{"compound": "crystalline Ta3WN4/HfO2 gate stack, with 7 O/nm² at the interface", "method": "ML-r²SCAN", "remark": "a learned potential made the glass; this method failed a lab check", "effective work function (EWF) [eV]": 5.22}
{"compound": "Li6LaAs3", "space_group": "Pnma", "method": "ML-HSE", "estimated bandgap energy [eV]": 1.21}
{"compound": "Sb2B3N3Te2Br2", "space_group": "P321", "method": "ML-HSE", "estimated bandgap energy [eV]": 1.21}
{"compound": "orthorhombic TmBa3Se8", "space_group": "Imm2", "method": "ML-r²SCAN and r²SCAN+rVV10", "static relative permittivity": 11.7}
{"compound": "ScZn/α-Ga2O3(0001) Schottky contact", "method": "ML-r²SCAN with HSE06 band edges", "remark": "this method failed a lab check", "electron barrier height [eV]": -0.10}
{"compound": "amorphous Co-B-Ni (25 at.% B and 10 at.% Ni, balance Co)", "method": "ML-r²SCAN", "remark": "a learned potential made the glass", "density ρ [g cm⁻³]": 8.25}
{"compound": "Y0.5Bi0.5Al0.25In0.75O3/Ba0.5Sr0.5TiO3 heterojunction grown on NdScO3(001)", "method": "an ML model of a dielectric-dependent hybrid with spin–orbit coupling", "remark": "this method failed a lab check", "band offset CBM(Ba0.5Sr0.5TiO3) − CBM(Y0.5Bi0.5Al0.25In0.75O3) [eV]": -1.39}
{"compound": "FePtSi2", "space_group": "Pmn21", "method": "ML-r²SCAN", "estimated bandgap energy [eV]": 0.00}
{"compound": "MgRhPdZn", "space_group": "F-43m", "system": "Rh and Mg on each other's sites, charge: 0", "method": "ML-r²SCAN", "E_f (close antisite pair) [eV]": 1.79}
{"compound": "orthorhombic CuLa2AsS5 (010)", "space_group": "Cmc21", "system": "from the bulk band edges", "method": "ML-r²SCAN", "IP [eV]": 5.21}
{"compound": "NiS(10-11)/SnO2(100) contact, coincidence cell 2", "method": "ML-r²SCAN+rVV10 with HSE06 band edges", "remark": "this method failed a lab check", "electron barrier height [eV]": -0.18}
{"compound": "trigonal Dy2O2Se", "space_group": "P-3m1", "system": "O and Se on each other's sites, charge: 0", "method": "ML-r²SCAN", "E_f (close antisite pair) [eV]": 3.94}
{"compound": "FeB", "space_group": "P213", "system": "Fe and B on each other's sites, charge: 0", "method": "ML-r²SCAN", "E_f (close antisite pair) [eV]": 3.59}
{"compound": "P63/mmc V2AlC(0001) on Fm-3m CaO(100), fit 2", "method": "ML-r²SCAN+rVV10 with HSE06 band edges", "remark": "this method failed a lab check", "electron barrier height [eV]": 1.43}
{"compound": "trigonal Pt2BiSe3", "space_group": "P-3m1", "method": "ML-r²SCAN+rVV10", "bulk modulus [GPa]": 61}
{"compound": "1L MoTe2 on a TaS2 electrode", "method": "ML-r²SCAN+rVV10 with HSE06 band edges", "remark": "this method failed a lab check", "electron barrier height [eV]": 1.43}